Machine-learning estimates for real and hypothetical materials (not first-principles results)

[ML-r²SCAN+rVV10] Al(100) (Fm-3m)/MoO3(100) (Pnma) junction (remark: this method failed a lab check): interfacial work of separation = 2.20 J m⁻²
[ML-r²SCAN+rVV10] NaCl(100) (Fm-3m)/ScAlN2(010) (Pmc2_1) [wurtzite (10-10)] junction (remark: this method failed a lab check): interfacial work of separation = 0.80 J m⁻²
[ML-r²SCAN+rVV10] Cr3C2(001) (Pnma)/Sb2Te3(0001) (R-3m) junction (remark: this method failed a lab check): interfacial work of separation = 1.77 J m⁻²
[ML-r²SCAN+rVV10] Ba2ZnBi2(010) (Ibam)/HfO2(010) (Pbca) junction, coincidence cell 2 (remark: this method failed a lab check): interfacial work of separation = 0.99 J m⁻²
[ML-r²SCAN+rVV10] LiBr(100) (Fm-3m)/CuInS2(110) (I-42d) junction (remark: this method failed a lab check): interfacial work of separation = 0.42 J m⁻²
[ML-r²SCAN+rVV10] P6/mmm VB2(10-11) on Pm-3m HoRh(110) (remark: this method failed a lab check): interfacial work of separation = 3.15 J m⁻²
[ML-r²SCAN+rVV10] ZrB12(100) (Fm-3m)/GaSb(110) (F-43m) junction (remark: this method failed a lab check): interfacial work of separation = 1.42 J m⁻²
[ML-r²SCAN+rVV10] Cmcm Pd3S(001) on P42/mnm MoO2(001) (remark: this method failed a lab check): interfacial work of separation = 1.85 J m⁻²
[ML-r²SCAN+rVV10] HoS(100) (Fm-3m)/Ag2ZnSnS4(001) (I-42m) junction, coincidence cell 2 (remark: this method failed a lab check): interfacial work of separation = 1.43 J m⁻²
[ML-r²SCAN+rVV10] Tm2O3(110) (Ia-3)/K2O(110) (Fm-3m) junction (remark: this method failed a lab check): interfacial work of separation = 1.52 J m⁻²
[ML-r²SCAN+rVV10] GaAs(100) (F-43m)/SrO2(001) (I4/mmm) junction (remark: this method failed a lab check): interfacial work of separation = 0.82 J m⁻²
[ML-r²SCAN+rVV10] Y2SiO5(20-1) (C2/c)/Fe3Al2Si4(010) (Cmcm) junction (remark: this method failed a lab check): interfacial work of separation = 1.69 J m⁻²